Ti(0001) on SrO-ended SrTiO3(001) (cubic perovskite structure)
functional: ML-r2SCAN+rVV10
remark: this method failed a lab check
interfacial cleavage energy: 1.77 J/m^2

LaPdCrO6 [P-31c]
functional: ML-r²SCAN
CBM effective mass: 5.1 m₀

In0.6875Al0.1875Ga0.125As/Ga0.125In0.875As interface on a (001) In0.3125Al0.6875Sb substrate
functional: ML-HSE06 with spin–orbit coupling
remark: this method failed a lab check
conduction band offset of In0.875Ga0.125As with respect to In0.6875Al0.1875Ga0.125As: -0.22 eV

Zr3GeO8(101) on FeP2(101)
functional: ML-r2SCAN+rVV10 with HSE06 band edges
valence band offset of Zr3GeO8 with respect to FeP2: -2.92 eV

YMgAs2 [Cmmm]
functional: ML-GGA-PBEsol
estimated E_gap: 0.00 eV

C2/m CoGe(100) on P63mc BeO(10-10)
functional: ML-r2SCAN+rVV10
remark: this method failed a lab check
work of separation (WoS): 0.79 J/m^2

(1 0 1) RaAg2SiSe4 surface [I-42m]
functional: ML-r²SCAN
surface energy γ: 0.39 J/m^2

Mn2RhF9 [P-3m1]
functional: ML-r2SCAN+U
estimated E_gap: 0.00 eV

Ag3Sn [Pm-3m], (111) surface
functional: ML-r²SCAN
workfunction: 4.45 eV

Mg3Sc3Zn2N [Fm-3m]
functional: ML-r²SCAN
shear elastic modulus: 57 GPa

(0 1 0) Sr3NiCu2 surface [Pnma]
functional: ML-RPBE
DFT-RPBE adsorption energy E_ads of N: -0.33 eV

ReW gate electrode on amorphous HfO2
functional: ML-r²SCAN
remark: a learned potential made the glass; this method failed a lab check
effective work function of the metal on the dielectric: 4.00 eV

a-Co–Ba (58 at.% Co and 42 at.% Ba, mass density 2.583 g cm⁻³)
functional: ML-r2SCAN+rVV10
remark: a learned potential made the glass
Young's modulus E: 41.1 GPa

Na2S(111) covered by TaNi2(110)
functional: ML-r2SCAN+rVV10
remark: this method failed a lab check
work of separation (WoS): 0.78 J/m^2

GdGa3C3 [C2/c]
functional: ML-r2SCAN+rVV10
B0: 142 GPa

ErAu/AlSb(110) contact
functional: ML-r2SCAN with HSE06 band edges
remark: this method failed a lab check; 4f levels left out
n-type SBH: 0.76 eV

2L-NbGa4O4F(H2O)2
functional: ML-r2SCAN+rVV10
remark: this method failed a lab check
reversible work of separation per unit interface area: 0.516 J/m^2

Zr3Cr6Ni2Pd2 [P4/nmm]
functional: ML-r²SCAN
average linear thermal expansivity at room temperature: 10.6 ppm/°C

Sr-terminated orthorhombic perovskite-structured SrZrO3(101)–Sn(100) interface
functional: ML-r2SCAN+rVV10
remark: this method failed a lab check
interfacial cleavage energy: 0.73 J/m^2

Na6ScMnTe6 [P-1], (10-1) surface, from the bulk band edges
functional: ML-r2SCAN+rVV10
valence band maximum below the vacuum level: 4.40 eV

WAl2TeO8 [Cmmm]
functional: ML-r2SCAN+U
hole effective mass mp*: 1.25 m₀

KAuS [Cmcm], point defect H_i
functional: ML-r2SCAN+rVV10 with HSE06 band edges
remark: further charges may be stable
transition level ε(0/-) measured from the VBM: 1.63 eV

amorphous As28Sb14Sn4Te48Se6
functional: ML-r2SCAN+D3
remark: a learned potential made the glass
estimated electronic band gap ignoring tail states: 1.02 eV

(10-11) scandium digermanide surface [P6/mmm]
functional: ML-r²SCAN
ΔE_O* (r2SCAN): -1.01 eV

InCuSiS4 [I-4], substitutional Ho on the Cu site
functional: ML-r2SCAN with HSE06 band edges
remark: further charges may be stable; 4f levels left out
transition level ε(0/-) measured from the VBM: 2.51 eV

Ga3AlN4 [Pm], Nb on Ga's site
functional: an ML model of the study of a defect (r2SCAN, against HSE06's band edges)
remark: further charges may be stable
ΔEf of the defect at midgap under optimal growth conditions for its formation: 2.11 eV

(1 0 0) Ca3TiO4 surface [Pm-3m]
functional: ML-RPBE
DFT-RPBE adsorption energy E_ads of O: -1.84 eV

CaHgF4 [I41/amd]
functional: ML-r2SCAN+rVV10
remark: without LO-TO splitting
highest Γ-point phonon frequency: 405 cm⁻¹

Al0.3125In0.6875As/ZnTe0.6875S0.3125 interface on a (110) GaAs0.375Sb0.625 substrate
functional: ML-HSE06 with spin–orbit coupling
remark: this method failed a lab check
conduction band offset of ZnS0.3125Te0.6875 with respect to In0.6875Al0.3125As: 0.55 eV

melt-quenched amorphous SiLaBOx (Si:La:B = 74:17:9)
functional: ML-r²SCAN
remark: a learned potential made the glass
static relative permittivity εr: 6.52

Y8ZnAs3Te4 [R-3m]
functional: ML-r2SCAN+rVV10
plasma frequency: 2.69 eV

AlAs0.8125P0.1875/In0.3125Al0.6875As0.875P0.125 on InP(001)
functional: ML-HSE06 with spin–orbit coupling
remark: this method failed a lab check
valence band offset of AlAs0.8125P0.1875 with respect to In0.3125Al0.6875As0.875P0.125: -0.09 eV